crystal	space group	method	Debye-averaged speed of sound [km/s]
monoclinic Zr3Nb8	C2/m	ML-r²SCAN	1.95
Al3Ni5Ag5Au2F30	P1	ML-r2SCAN+U	2.13
monoclinic Nd3Cu4B2	C2/m	ML-r²SCAN	2.18
triclinic InFe2P8S6I2Cl3	P-1	ML-r2SCAN+rVV10	1.91
TiNiGa3	Cmmm	ML-r²SCAN	3.47
tetragonal Th35N36	P4/mmm	ML-r²SCAN	2.98
BaMnNb2O8	P-3	ML-r2SCAN+U	2.92
trigonal Mg3Si6Ir8Pd	P-3m1	ML-r²SCAN	2.92